# Predictions of a model fitted to DFT for real and hypothetical materials (not simulated directly)

ML-HSE06 with spin-orbit coupling where it matters, averaged at 300 K, over all directions predicts that Al$_2$CuNaTe$_4$ in C2, no. 5 has an average hole effective mass (HSE06) of 0.70 m_e.

ML-r2SCAN+rVV10 gives the Sc–Y antisite pair in Sc$_3$Y$_4$S$_8$ in R$\bar{3}$m, no. 166 (charge: 0) a swap energy ΔE$_{swap}$ for two nearby atoms of -0.11 eV.

ML-HSEsol gives RbCs$_2$Te$_3$ in Cmm2, no. 35 (remark: without LO-TO splitting) a highest-frequency Γ mode without LO–TO splitting of 183 1/cm.

ML-r2SCAN with HSE06 band edges predicts that Li incorporated on the Zn sublattice (LiZn) in ZnBaPF in P4/nmm, no. 129 (optimal growth conditions for forming the defect) (remark: further charges may be stable) has a formation energy (E$_F$ = E$_g$/2) of -0.15 eV.